Estimates from a network trained on simulations for real and hypothetical materials (not first-principles results).

Compound & Space group & System & Method & Remark & E(0/−) - E_VBM [eV] \\
\hline
zinc beryllium selenide (ZnBe3Se4) & R3m & N-for-Se substitution & ML-HSE06 & further charges may be stable & 0.1 \\